Estimates, from a fitted model

# ML-estimated band gap [eV]; ML-estimated total thermal conductivity [W/m·K]; ML-estimated static dielectric constant
Gd0.99Ce0.01MnO3 1.22 2.74 18.8
K3Bi2Cl6Br3 2.82 0.376 13.7
InAg(MoO4)2 2.76 1.69 13.6
BaIn2SnS6 2.14 0.84 16.2
AuBa3ClS4 (Pnma) 2.22 0.75 11.1
Ca2Zn2Sb2O 0.98 1.71 21.6
holmium hafnium oxide (Ho2HfO5) 5.32 4.36 13.0
NaMnGe2O5.4Te0.6 (C2/c) 2.91 2.05 9.1